Neural-network predictions for real and hypothetical materials (not first-principles results)

Formula, Theory, Mass density (ρ) [g/cm^3]
amorphous As52Te14S34, an ML model of a learned potential, 3.93
"glassy S-Ge-Si (22 at.% Ge and 19 at.% Si, balance S)", an ML model of a learned potential, 2.36
glassy germanium tantalum lanthanum oxide (Ge₀.₆₃Ta₀.₂La₀.₁₇O₂.₀₁₅), an ML model of a learned potential, 4.80
amorphous Si47Sr40Ti13 oxide, an ML model of a learned potential, 3.46
glassy Si₃₅.₄Mg₂.₇O₃₉N₂₂.₉, an ML model of a learned potential, 2.62
glassy Mg₂₅.₉Si₁₉.₆O₃₃.₂N₂₁.₂, an ML model of a learned potential, 2.84
amorphous Si71Ta16Ti13 oxynitride with 39% N, an ML model of a learned potential, 3.71
glassy Si₁₆.₁Sc₁₃.₁Ta₆.₈Ti₁.₅O₄₃.₇N₁₈.₇, an ML model of a learned potential, 4.26